compound  space group  case  method  remark  result
V2HfCaO8  I-4  -  ML-r2SCAN meta-GGA  without LO-TO splitting  highest-frequency Γ mode without LO–TO splitting 888 cm-1
GeRuO4(113) surface  P-421m  from the bulk band edges  ML-HSE06 hybrid DFT  -  E_vac − E_VBM 7.32 eV
CaCo2O4  P21/m  (10-1) surface, from the bulk band edges  ML-HSE06 hybrid DFT  -  E_vac − E_VBM 5.74 eV
Ga5Fe12V6Ge(100) surface  Cmmm  -  ML-r2SCAN meta-GGA  -  workfunction 4.66 eV
Sr3B2N4  Fd-3m  -  ML-r2SCAN meta-GGA  -  G-modulus 32.2 GPa
Sm2O2Se(01-11) [P-3m1]/SiO2(001) [P43212]  -  -  ML-r2SCAN+rVV10 with HSE06 band edges  4f levels left out  ΔEv (Sm2O2Se relative to SiO2) 3.15 eV
amorphous Al0.6Zr0.4O1.03N0.44 on GaAs  -  -  ML-r2SCAN with hybrid band edges  a learned potential made the glass; this method failed a lab check  conduction-edge offset (Al0.6Zr0.4O1.03N0.44 relative to GaAs) 1.42 eV
CaMo2O4  Fd-3m  at 300 K  ML-r2SCAN+U  -  lattice thermal conductivity without isotope scattering 10.5 W/(m K)
MgSm2Ge2(100) surface  P4/mbm  -  ML-DFT (PBEsol)  -  surface energy γ 1.29 J/m2
a-HfO2/LuSi interface  -  -  ML-r2SCAN meta-GGA  a learned potential made the glass; this method failed a lab check  EWF 3.40 eV
Li2SiTe3  Cc  (010) surface, from the bulk band edges  ML-r2SCAN+rVV10  -  E_vac − E_VBM 5.49 eV
In0.3125Al0.6875As0.0625P0.9375–GaAsP (P content 43.75%) heterointerface on a (001) GaAs substrate  -  -  ML-HSE06+SOC  this method failed a lab check  ΔEv (In0.3125Al0.6875As0.0625P0.9375 relative to GaAs0.5625P0.4375) -0.65 eV
MgCaLi3SrF9  P3m1  -  ML-r2SCAN meta-GGA  -  electron effective mass 0.62 m_e
Ag(110)/single-layer SnSe2 junction  -  -  ML-r2SCAN+rVV10  -  unrelaxed interfacial cleavage energy 1.09 J/m2
amorphous Al38La37Sr14Si11 oxide  -  -  an ML model of a learned potential  -  ρ 4.50 g/cm3
RhCa4Ba  C2/c  Rh/Ba site exchange, charge: 0  ML-r2SCAN meta-GGA  -  antisite pair formation energy (nearby sites) 2.54 eV
amorphous antimony-tellurium-selenium (33 at.% Sb, 35 at.% Te and 32 at.% Se)  -  -  ML-r2SCAN+rVV10  a learned potential made the glass  energy of formation ΔEf -0.08 eV/atom
In0.125Ga0.875As/CdS0.375Se0.375Te0.25 on In0.75Al0.25As(001)  -  -  ML-HSE06+SOC  this method failed a lab check  ΔEc (CdS0.375Se0.375Te0.25 relative to In0.125Ga0.875As) 0.08 eV
PdSn2Ni9TaZr3  P31m  -  ML-r2SCAN meta-GGA  -  average linear thermal expansion coefficient at 300 K 10.4 ×10⁻⁶ K⁻¹
Pb4NiPt2  R-3m  -  ML-r2SCAN meta-GGA  -  predicted Eg 0.00 eV
Sc3SeS3  I4132  neutral vacancy on the scandium sublattice (V_Sc), Sc-rich regime  ML-r2SCAN meta-GGA  -  defect formation energy 2.44 eV
TiGa3(101) [I4/mmm]/CoPt(101) [P4/mmm], coincidence cell 3  -  -  ML-r2SCAN+rVV10  this method failed a lab check  W_sep 3.70 J/m2
ordered FeSn0.5Ge0.5  R-3m  -  ML-r2SCAN meta-GGA  -  incompressibility 98 GPa
a-Al2O3/crystalline Ti3CaN4 interface  -  -  ML-r2SCAN meta-GGA  a learned potential made the glass; this method failed a lab check  EWF 3.32 eV
DyBi3O6  R-3  -  ML-r2SCAN meta-GGA  -  electronic dielectric constant 5.11
Ti2Te3  Pbcn  -  ML-r2SCAN+rVV10  -  G-modulus 39.0 GPa
Pt deposited on BeTe(001)  -  -  ML-r2SCAN meta-GGA  -  interfacial energy per unit area (γ_int) -0.51 J/m2
amorphous As8Ge7Te41Se44  -  -  an ML model of a learned potential  -  ρ 4.86 g/cm3
Zr(0001)–scheelite-type HfGeO4(112) interface  -  -  ML-r2SCAN+rVV10  this method failed a lab check  W_sep 3.40 J/m2
Cu(001)–ThH2-type Pt2Si(100) interface  -  -  ML-r2SCAN+rVV10  this method failed a lab check  W_sep 3.22 J/m2
GdGaO3(001) [Pnma]/NdCuS2(001) [P21/c]  -  -  ML-r2SCAN+rVV10  this method failed a lab check  W_sep 1.23 J/m2
selenium hexafluoride  Pnma  -  ML-r2SCAN+rVV10  -  electron effective mass 1.14 m_e